Estimated by a model fitted to DFT

β-Ga2O3 (space group C2/m), nearest-neighbor pair of phosphorus in place of one gallium atom and indium substituting for gallium by ML-HSE06 -> Fermi-level-dependent binding energy at the conduction band's bottom 0.14 eV
polar orthorhombic HfO2, W occupying one Hf site directly beside a single Ta atom replacing Hf by surrogate HSE06 -> binding energy at E_F = the conduction band's bottom -2 eV